Compound & Space group & Functional & Remark & Highest phonon wavenumber at q = 0 (without LO–TO splitting) [cm-1] \\
\hline
Hf$_3$Zr$_2$Ti$_4$O$_{19}$ & Pnma & ML-r²SCANh & without LO-TO splitting & 946 \\
SrNiP$_2$O$_7$ & P2$_1$/c & ML-r²SCAN+U & without LO-TO splitting & 1224 \\